Estimated by a model fitted to DFT

According to ML-r2SCAN+rVV10, Fm-3m Au(100) grown on Cmcm Y3Ge4(001) has an ideal work of separation of 2.4 J/m².
At the ML-r2SCAN+rVV10 level, Pa-3 PdSb2(110) grown on I-42d AgInSe2(101) (remark: this method failed a lab check: work of separation) shows an ideal work of separation of 0.9 J/m².
According to ML-r2SCAN+rVV10, Cmcm Zr3AlN(001) on Fm-3m SrCl2(111) (remark: this method failed a lab check: work of separation) has an ideal work of separation of 0.5 J/m².
According to ML-r2SCAN+rVV10, I41/amd BaCu2O2(001) grown on P4/nmm BaHfN2(001) has an ideal work of separation of 1.9 J/m².
At the ML-r2SCAN+rVV10 level, R-3m Al4C3(0001) on F-43m CdTe(111)A shows an ideal work of separation of 0.4 J/m².
According to ML-r2SCAN+rVV10, Cmcm HfGe2(010) on P4/nmm TaMoN(001) has an ideal work of separation of 1.9 J/m².
According to ML-r2SCAN+rVV10, Pm-3m ThTe(110) grown on P-4m2 InGaSb2(100) [zincblende (110)] (remark: this method failed a lab check: work of separation) has an ideal work of separation of 1.2 J/m².
According to ML-r2SCAN+rVV10, Fm-3m TaC(100) grown on P4/mmm PdHg(110) has an ideal work of separation of 1.7 J/m².
At the ML-r2SCAN+rVV10 level, P63/mmc PdTe(10-10) on I41/amd Mo2N(001) shows an ideal work of separation of 2 J/m².
According to ML-r2SCAN+rVV10, P63/mmc CaIn2P2(0001) grown on Pnma Sr3GeO(100) has an ideal work of separation of 1.3 J/m².
According to ML-r2SCAN+rVV10, Ga(010) on YAlO3(010) (remark: this method failed a lab check: a work of adhesion's change between two substrates) has an ideal work of separation of 1.8 J/m².
According to ML-r2SCAN+rVV10, Co(0001) on V2C(110) (remark: this method has passed no lab check, and failed one on pairs that react) has an ideal work of separation of 4.2 J/m².
According to ML-r2SCAN+rVV10, I-43d Y2C3(110) grown on P4/mmm FeNi(100) has an ideal work of separation of 2.8 J/m².
At the ML-r2SCAN+rVV10 level, Pm-3m Sc3InN(110) grown on P212121 GeF2(011) (remark: this method failed a lab check: work of separation) shows an ideal work of separation of 2.7 J/m².
According to ML-r2SCAN+rVV10, Im-3m Na(110) grown on Pm-3m YPd3(111) has an ideal work of separation of 1.4 J/m².
At the ML-r2SCAN+rVV10 level, Fd-3m CoCr2O4(100) grown on P42/nmc ZrO2(001) shows an ideal work of separation of 2.5 J/m².
At the ML-r2SCAN+rVV10 level, Al(111) on BaO-terminated BaTiO3(001) (remark: this method failed a lab check: a work of adhesion's change between two substrates) shows an ideal work of separation of 0.6 J/m².
At the ML-r2SCAN+rVV10 level, I4/mmm WSi2(110) grown on P6/mmm ZrB2(10-11) shows an ideal work of separation of 3.8 J/m².
According to ML-r2SCAN+rVV10, Fm-3m VN(100) grown on Pa-3 PdAs2(110) has an ideal work of separation of 1.2 J/m².
According to ML-r2SCAN+rVV10, I4/mmm TiGa3(112) grown on I4/mmm NbGa3(112) has an ideal work of separation of 3.2 J/m².
At the ML-r2SCAN+rVV10 level, Pna21 ZnCl2(010) grown on Fd-3m Si(100) shows an ideal work of separation of 1.1 J/m².
At the ML-r2SCAN+rVV10 level, P-62m Pd2Si(10-10) grown on I4/m Nb21S8(100) shows an ideal work of separation of 3.2 J/m².
At the ML-r2SCAN+rVV10 level, Im-3m Ta(100) grown on Cmcm TiSi2(021) shows an ideal work of separation of 4.3 J/m².
At the ML-r2SCAN+rVV10 level, P42/nmc ZrO2(100) grown on Fm-3m SrO(100) shows an ideal work of separation of 1.8 J/m².